Ca₅Se₄S (Immm), N dopant on a S site (N(S)), at the defect's most favorable μ limit
functional: ML-r2SCAN+rVV10 with HSE06 band edges
remark: further charges may be stable
formation energy with Fermi level in mid gap: 1.25 eV

Cd₄Te₃Se (Pmm2), N dopant on a Se site (N(Se))
functional: an ML model of the study of a defect (r2SCAN+rVV10, against HSE06's band edges)
remark: further charges may be stable
defect's formation energy in mid-gap, under the growth that favours it: 2.73 eV

CaHo₂Te₄ (P2/m), interstitial H atom (Hᵢ)
functional: an ML model of the study of a defect (r2SCAN+rVV10, against HSE06's band edges)
remark: further charges may be stable
defect's formation energy in mid-gap, under the growth that favours it: 1.66 eV

HfGeO4 (I41/a), interstitial Zn
functional: an ML model of the study of a defect (r2SCAN, against HSE06's band edges)
remark: further charges may be stable
defect's formation energy in mid-gap, under the growth that favours it: 3.92 eV

Ag2Cd3SiSe6 (Cc), Ag on Se's site, in the growth that favours it most
functional: ML-r2SCAN+rVV10 with HSE06 band edges
remark: further charges may be stable
formation energy with Fermi level in mid gap: 1.29 eV

SbBSeS₃ (P2₁/c), Cd dopant on a B site (Cd(B)), at the defect's most favorable μ limit
functional: ML-r2SCAN with HSE06 band edges
remark: further charges may be stable
formation energy with Fermi level in mid gap: 1.23 eV

InAl₂As₃ (Cc), Ca dopant on an In site (Ca(In)), at the defect's most favorable μ limit
functional: ML-r2SCAN+rVV10 with HSE06 band edges
remark: further charges may be stable
formation energy with Fermi level in mid gap: 1.58 eV

GaAl₇N₈ (Cm), Ni dopant on an Al site (Ni(Al))
functional: an ML model of the study of a defect (r2SCAN, against HSE06's band edges)
remark: further charges may be stable
defect's formation energy in mid-gap, under the growth that favours it: 3.22 eV